Approximate values from a learned model for real and hypothetical materials (not first-principles results).

crystal & space group & theory & remark & estimated absorption edge offset above E$_g$ [eV] \\
\hline
K$_4$Ti$_3$PbO$_5$F$_8$ & C2/c & ML-r²SCAN shifted to the HSE06 gap & - & 0.140 \\
Ga$_2$SnCl$_8$ & P-3m1 & ML-r²SCAN shifted to the HSE06 gap & - & 0.246 \\
CsPF6 & R-3m & ML-r²SCAN shifted to the HSE06 gap & - & 0.894 \\
Sr$_2$ZnMoO$_6$ & P2$_1$/c & ML-r²SCAN shifted to the HSE06 gap & - & 0.186 \\
Na2UO2(P2O7) & Pna21 & ML-r²SCAN shifted to the HSE06 gap & - & 0.078 \\
K$_3$Tl$_3$PdO$_8$ & R-3m & ML-r²SCAN shifted to the HSE06 gap & - & 0.678 \\
Sr$_2$Ga$_2$S$_5$ & C2/c & ML-r²SCAN+rVV10 shifted to the HSE06 gap & - & 0.198 \\
Cs$_2$K$_2$ZnSb$_2$ & R-3m & ML-r²SCAN+rVV10 shifted to the HSE06 gap & - & 0.629 \\
Ba$_6$Sr$_4$Sn$_3$Pb$_2$O$_{15}$ & P-1 & ML-r²SCAN shifted to the HSE06 gap & - & 0.248 \\
CdPuCl$_6$ & C2/m & ML-r²SCAN+rVV10 shifted to the HSE06 gap & - & 0.179 \\
scandium borate & C2/c & ML-r²SCAN+rVV10 shifted to the HSE06 gap & - & 0.128 \\
Na2GeOS2 & C2/m & ML-r²SCAN+rVV10 shifted to the HSE06 gap & - & 0.231 \\
NdRhO3 & Pnma & ML-r²SCAN shifted to the HSE06 gap & 4f levels left out & 0.206 \\
Ra2BeSi2O7 & P-421m & ML-r²SCAN shifted to the HSE06 gap & - & 0.544 \\
Co$_5$MnSe$_8$ & F-43m & ML-r²SCAN+rVV10 shifted to the HSE06 gap & - & 0.539 \\
CsK$_6$Rb$_4$Na$_3$F$_{18}$ & Cmcm & ML-r²SCAN shifted to the HSE06 gap & - & 0.080 \\